Machine-learning estimates, not calculations

{"compound": "HfZrO4", "space_group": "Pc", "system": "one Sr atom in place of a host Hf atom adjacent to the Ag_Zr substitutional defect, an ordered alloy", "method": "ML-predicted HSE06", "binding energy for Ag_Zr(-1) + Sr_Hf(-2) → Ag_Zr–Sr_Hf(-3) [eV]": 0.33}
{"compound": "wurtzite GaN", "system": "Y_Ga-Zn_Ga pair", "method": "ML-HSE06", "complex binding energy, Y_Ga(0) + Zn_Ga(0) → Y_Ga–Zn_Ga(0) [eV]": 0.12}
{"compound": "wurtzite AlN", "system": "Ca_Al-Mn_Al complex", "method": "estimated HSE06", "remark": "shallow levels aren't counted", "ε(-1/-2) above the valence band maximum [eV]": 3.11}
{"compound": "bixbyite Y2O3", "system": "interstitial Be next to interstitial O", "method": "ML-estimated HSE06", "remark": "shallow levels aren't counted", "0/-2 level relative to the VBM [eV]": 5.02}
{"compound": "BAs", "system": "Ni atom at an interstitial site in the +2 charge state, zinc-blende", "method": "estimated r2SCAN", "diffusion barrier [eV]": 1.82}
{"compound": "ZrSiO4", "system": "interstitial In atom, q = +3, zircon-type", "method": "ML-r2SCAN", "activation energy for migration [eV]": 0.39}
{"compound": "alpha-quartz SiO2", "space_group": "P3221", "system": "niobium at a silicon site paired with an oxygen atom at an interstitial site", "method": "ML-HSE06", "binding energy of the -3 complex [eV]": -0.32}
{"compound": "3C-SiC", "system": "one In atom in place of a host Si atom next to an extra Ni atom between lattice sites", "method": "ML-estimated HSE06", "neutral-state association energy [eV]": 1.46}